Output of a DFT surrogate

Calculations on Na2Cu2TiS4 (I-42m, No. 121) with ML-r²SCAN yield an effective mass of electrons along the crystallographic c axis of 2.47 m_0. With ML-r²SCAN+rVV10, we obtain for KHg2Br5 (Cmcm, No. 63) an effective mass of electrons along the crystallographic c axis of 0.37 m_0. With ML-r²SCAN, we obtain for Ba3Ca3Mn3AgBS11 (P1, No. 1) an effective mass of electrons along the crystallographic c axis of 1.12 m_0. With ML-r²SCAN+rVV10, we obtain for RbBaTaS4 (Pnma) an effective mass of electrons along the crystallographic c axis of 1.88 m_0. With ML-r²SCAN, we obtain for Cd3(BO3)(VO4) (Pna2_1, No. 33) an effective mass of electrons along the crystallographic c axis of 1.26 m_0. With ML-r²SCAN, we obtain for Rb6Zn2TeRu2O16 (P2_1/c, No. 14) an effective mass of electrons along the crystallographic c axis of 17.8 m_0. With ML-r²SCAN, we obtain for Cs2K4Li6Ti2SnSe12 (Pma2, No. 28) an effective mass of electrons along the crystallographic c axis of 3.4 m_0. Calculations on La5PaAl2O13 (C2, No. 5) with ML-r²SCAN yield an effective mass of electrons along the crystallographic c axis of 25.2 m_0. Calculations on Ba2ZrGeP4O16 (P6_3/mmc, No. 194) with ML-r²SCAN yield an effective mass of electrons along the crystallographic c axis of 3.0 m_0. Calculations on LiTiCrO4 (Imma) with ML-r²SCAN+U yield an effective mass of electrons along the crystallographic c axis of 2.9 m_0. Calculations on Y2SiO5 (yttrium orthosilicate) (Pnma, No. 62) with ML-r²SCAN yield an effective mass of electrons along the crystallographic c axis of 0.82 m_0. Calculations on Ba4PdO6 (P-6) with ML-r²SCAN+U yield an effective mass of electrons along the crystallographic c axis of 2.83 m_0.